Estimated by a model fitted to DFT

When an extra, interstitial oxygen atom beside substitutional magnesium on the carbon sublattice in 4H-SiC is calculated with ML-predicted HSE06 (remark: shallow levels aren't counted), the 0/-1 thermodynamic level (from VBM) is 2.01 eV.

When Fe on Al's site next to Zn on Al's site in wurtzite AlN is calculated with ML-estimated HSE06, the binding energy (positive if they attract) (Fe_Al(0) + Zn_Al(0) → Fe_Al–Zn_Al(0)) is 0.34 eV.